Surrogate-model predictions

4H-SiC, Co_i–Sn_C center by ML-predicted HSE06 → association energy for Sn_C (q = 0) + Co_i (q = -1) -> (Sn_C-Co_i) (q = -1) (energy released on pairing) 0.37 eV
Si, Au_Si–Au_Si center by estimated HSE06 → association energy for Au_Si (q = 0) + Au_Si (q = 0) -> (Au_Si-Au_Si) (q = 0) (energy released on pairing) 1.57 eV
AlN, V_N–La_Al center by ML-predicted HSE06 → association energy for neutral defects (energy released on pairing) 1.79 eV
baddeleyite-type HfO2, Ni_i–Br_O center by ML-predicted HSE06 → association energy for neutral defects (energy released on pairing) 0.7 eV
CuAu-I ordered InGaAs2 (P-4m2), La on In's site next to interstitial Ga, an ordered alloy by estimated HSE06 → association energy for La_In (q = 0) + Ga_i (q = +3) -> (La_In-Ga_i) (q = +3) (energy released on pairing) 0.36 eV
tetragonal SrTiO3 (I4/mcm), La on Sr's site next to P on Ti's site by surrogate HSE06 → association energy for Fermi level at the host's own trapped hole's level (energy released on pairing) -0.07 eV
GaN, Fe_Ga–Cu_Ga center by ML-HSE06 → association energy for neutral defects (energy released on pairing) 0.29 eV
monoclinic ZrO2 (P21/c), Si_O–Hf_Zr center by surrogate HSE06 → association energy for Hf_Zr (q = 0) + Si_O (q = 0) -> (Hf_Zr-Si_O) (q = 0) (energy released on pairing) 0.05 eV